| compound | symmetry | system | theory | remark | result |
|---|---|---|---|---|---|
| ScHf2N(01-13) slab | P3m1 | - | ML-r2SCAN | - | work function Φ 3.54 eV |
| δ-phase Lu4Hf3O12 | - | vacancy-mediated O self-diffusion, ion charge: 2, path: the easiest | ML-HSE06 on a learned potential's paths | - | diffusion energy barrier 0.68 eV |
| C6H4O2NI | P21 | - | ML-r2SCAN+rVV10 | without LO-TO splitting | top zone-centre optical mode 3121 cm⁻¹ |
| CuSc3O6(111) slab | Ia-3 | - | ML-r2SCAN | - | ionization energy 6.24 eV |
| Li10Mg4O9(210) slab | P4_2/nmc | - | ML-r2SCAN | - | surface energy σ 1.11 J m-2 |
| In0.3125Al0.6875As/AlAs0.5625Sb0.4375 on InP(001) | - | - | ML-HSE06 + spin-orbit coupling | this method failed a lab check | valence band offset (In0.3125Al0.6875As relative to AlAs0.5625Sb0.4375) -0.24 eV |
| CuMnAs(001) on a CuS(0001) substrate | - | - | ML-r2SCAN+rVV10 | this method failed a lab check | work of separation W_sep 2.45 J m-2 |
| amorphous silicon aluminum titanium oxide (Si0.56Al0.39Ti0.05O1.805) | - | - | an ML model of a learned potential | - | mass density (ρ) 2.41 g/cc |
| Sr5Hf2As6 | Pbam | carriers: electrons | ML-HSE06 with spin-orbit coupling where it matters, over all directions | - | electron band mass 0.50 mₑ |
| Ge4Te3Se | Ima2 | vacancy-mediated Ge self-diffusion, ion charge: 2, path: the easiest | ML-HSE06 on a learned potential's paths | - | diffusion energy barrier 1.13 eV |
| C7H6NNaO3S2(120) slab | P2_12_12_1 | - | ML-r2SCAN+rVV10 | - | ionization energy 5.38 eV |
| Ba2La2Mn3Ni5Sb7(10-12) slab | P-3m1 | - | ML-RPBE | - | adsorption energy of atomic nitrogen at the GGA-RPBE level -0.03 eV |